Estimates, from a fitted model

Each compound, then its ML-estimated thermal conductivity [W/(cm K)]
Fe$_{2}$Sb$_{3}$P$_{4}$ is 0.061
Ce0.55Sm0.45O1.75 is 0.052
Al2Cd2HgTe6 is 0.0082
Ba3Br4O is 0.0095
SnS$_{0.34}$Se$_{0.66}$ is 0.0112
Au2Br9Cs3 is 0.00424
Ca$_{2.96}$Fe$_{0.04}$Al$_{2}$Si$_{3}$O$_{12}$H$_{0.28}$ is 0.060
NiTbYb (F-43m) is 0.066
Yb$_{0.92}$Sc$_{1.08}$Si$_{2}$O$_{7}$ is 0.050
Sr2Mg2SnAs4 is 0.0161
Y$_{0.16}$Zr$_{0.84}$O$_{1.926}$ is 0.0209
BaSiGa$_{2}$Se$_{6}$ is 0.0065
Yb$_{1.4}$Fe$_{0.6}$Si$_{2}$O$_{7}$ (C2/m, monoclinic) is 0.0429
Bi$_{4}$GaKSe$_{8}$ is 0.00412
Zn$_{2}$SeO$_{5}$ is 0.0274
Bi$_{3}$Cr$_{4}$K$_{7}$O$_{20}$ is 0.0130
Sc$_{0.45}$La$_{1.55}$Si$_{2}$O$_{7}$ is 0.0232
SnCl$_{4}$ is 0.0125
Mg$_{2}$SrP$_{2}$ is 0.069
CoTmSb is 0.0238
SrLi$_{2}$O$_{2}$ is 0.064
Hf$_{2}$Sm$_{2}$O$_{7}$ is 0.0196
Sc$_{1.23}$Yb$_{0.77}$Si$_{2}$O$_{7}$ is 0.051
IN is 0.0259
Zn2SnO3 is 0.0347
Ag$_{3}$Ni$_{4}$F$_{11}$ is 0.0209
Fe$_{12}$Ho$_{2}$P$_{7}$ (P$\bar{6}$, hexagonal) is 0.0318
Gd2AgSbTe3S2 is 0.0055
NaAl(WO4)2 is 0.0233
MnGeAs$_{2}$ is 0.068
K0.06Rb1.94CdO2 is 0.0141
PdBaO$_{3}$ is 0.0378